Predictions of a model fitted to DFT for known or invented materials (not first-principles results).

ML-DFT (r2SCAN) run on Au₂W₂O₇ (space group C2/m) finished: hole mass = 1.35 m_e
ML-r2SCAN+rVV10 run on Mn2SCl2 (space group P-3m1) finished: hole mass = 1.74 m_e
ML-DFT (r2SCAN) run on Ag₂PuF₆ (space group Immm) finished: hole mass = 7.1 m_e
ML-r2SCAN+rVV10 run on Cs₄Rb₃NaBr₈ (space group R3̄m) finished: hole mass = 4.3 m_e
ML-DFT (r2SCAN) run on Ca2BAsN4 (space group I-4) finished: hole mass = 1.25 m_e
ML-r2SCAN+U run on MnPuO3 (space group P-1) finished: hole mass = 4.8 m_e
ML-r2SCAN+rVV10 run on Cs2Pa2Tl2BiCl34 (space group C2) finished: hole mass = 17.4 m_e
ML-DFT (r2SCAN) run on K6CdHg2Ge3 (space group P-1) finished: hole mass = 1.61 m_e
ML-DFT (r2SCAN) run on BaPaO(BO4) (space group C2/m) finished: hole mass = 2.13 m_e
ML-DFT (r2SCAN) run on Ra₃SrSi₂O₈ (space group P3̄m1) finished: hole mass = 4.7 m_e
ML-DFT (r2SCAN) run on lithium tetrachloroaurate (space group Cc) finished: hole mass = 3.9 m_e
ML-DFT (r2SCAN) run on SrCrO4 (space group Cmc21) finished: hole mass = 5.4 m_e